Estimates, from a fitted model

For each compound: ML-estimated volume per atom [Å³/atom]; ML-estimated thermal conductivity [W/mK]; ML-estimated Debye temperature [K]; ML-estimated highest phonon frequency [cm⁻¹]; ML-estimated formation enthalpy [eV/atom]
H5C9IOF6: 12.43 1.6 186 3278 -0.63
Si2PCl5: 28.0 2.2 165 647 -1.21
ScCrGe2: 16.21 5.1 361 300 -0.52
Al2SiSnS6: 22.6 1.2 276 634 -0.99
In2GeI2: 34.3 0.50 140 202 -0.36
trigonal La3Ga4.14Al0.86SnO14 [P321, trigonal]: 13.18 1.7 418 834 -2.86
Cs3K3CdFeBr11: 36.2 0.57 133 215 -1.63
CaSiNi: 19.12 19 354 343 -0.56
TlH7Se5O2: 16.77 0.71 166 2358 -0.39
cubic BNi3Pr [Pm-3m, cubic]: 13.08 21 326 545 -0.42
Ba2CdSe5: 30.0 0.66 186 235 -1.37
Li4As2O7: 11.40 3.6 479 941 -2.05
RbMoClO3: 19.74 1.5 208 946 -2.04
SmNiB5O10: 8.85 4.6 751 1341 -2.75
LiRh2Pb: 15.16 80 281 369 -0.31
Ca3ScCO3F7: 12.96 1.8 423 1169 -3.63
Li2ZnGe0.95Pb0.05Se4: 23.2 2.4 247 379 -0.88
Ba5Si4: 33.6 0.9 202 333 -0.49
Ca4GaTaS8: 22.5 1.0 300 436 -1.80
orthorhombic YH5S2O8 [P212121, orthorhombic]: 10.87 1.5 350 2595 -1.64
Eu2Si3SnSe10: 26.7 0.8 194 456 -1.03
KLaRu2O6: 12.57 4.3 417 711 -1.99
monoclinic EuAl4Cr3O12 [C2/c, monoclinic]: 9.59 6.0 711 801 -3.07
Sm0.94Gd0.06Mn2Si2: 16.79 7.6 441 398 -0.60
SrBa3Mn3AgN10: 15.92 1.7 315 1132 -0.51
Pr2BaCuO5: 14.80 2.0 372 639 -2.94
VSc2: 20.8 10 331 253 -0.01
CaC3O5F9H8: 10.94 1.4 269 2905 -1.71
K2GeCl4: 29.2 0.78 200 272 -1.69
TiPrSn [Pnma]: 25.1 2.3 251 223 -0.64
HoRu2Ge2: 17.36 20 292 297 -0.67
BBa3H4O2: 16.92 1.5 249 2030 -1.56